Machine-learning estimates, not calculations

Compound & Method & Work of separation [J/m²] \\
\hline
Fm$\bar{3}$m Au(110)/P6/mmm YB$_{2}$(10$\bar{1}$1) & ML-r2SCAN+rVV10 & 2.78 \\
R$\bar{3}$m GeSb$_{2}$Te$_{4}$(0001)/C222$_{1}$ Y$_{3}$TaO$_{7}$(110) & ML-r2SCAN+rVV10 & 0.37 \\
Im-3m Mo(100) on I41md TaAs(001) & ML-r2SCAN+rVV10 & 4.89 \\
Fd$\bar{3}$m Ti$_{2}$C(111)/P6$_{3}$/mmc Dy(0001) & ML-r2SCAN+rVV10 & 3.32 \\